{"compound": "monoclinic Mn2MgGeTe2S2", "space_group": "C2", "method": "ML-r²SCAN", "second-order elastic constant C11 [GPa]": 63}
{"compound": "Fe3Ir2Sc3O12", "space_group": "P21", "method": "ML-r²SCAN+U and HSE06", "largest longitudinal open-circuit electric field per unit uniaxial stress [mV m/N]": 22}
{"compound": "orthorhombic Mn3Pt7", "space_group": "Pmmn", "method": "ML-r²SCAN", "mean sound speed [km/s]": 2.46}
{"compound": "tetragonal Na3InTa4O12", "space_group": "P-4m2", "method": "ML-r²SCAN", "total magnetic moment per atom [Bohr magnetons per atom]": 0.000}
{"compound": "rhombohedral Nd35Ag3Se21O", "space_group": "R-3m", "method": "ML-r²SCAN", "atomic volume [Å³/atom]": 27.6}
{"compound": "SrPd4Ga8", "space_group": "Pm", "method": "ML-r²SCAN", "maximum plasma energy ħω_p [eV]": 5.54}
{"compound": "orthorhombic PtGe2(110) on cubic Li2O(111), lattice match 2", "method": "ML-r²SCAN+rVV10 with HSE06 band edges", "remark": "this method failed a lab check", "φ_Bp [eV]": 2.78}
{"compound": "hexagonal Nb6RuSn2", "space_group": "P-62m", "method": "ML-r²SCAN", "cohesive energy [eV atom⁻¹]": 5.87}
{"compound": "hexagonal BeMnOS", "space_group": "P63mc", "method": "ML-r²SCAN shifted to the HSE06 gap", "η_max of an ideal 0.5 μm thick solar cell (direct transitions only) [%]": 0.6}
{"compound": "trigonal Sr2Ba", "space_group": "P-3m1", "method": "ML-r²SCAN", "atomic volume [Å³/atom]": 51.6}
{"compound": "tetragonal BeAs3", "space_group": "P4/ncc", "system": "at a temperature of 300 K", "method": "ML-r²SCAN", "four-phonon scattering as a percentage of all scattering of heat-carrying phonons": 6.1}
{"compound": "orthorhombic YScSnGeBi3Pt3", "space_group": "Cmmm", "method": "ML-r²SCAN", "Poisson's ratio": 0.358}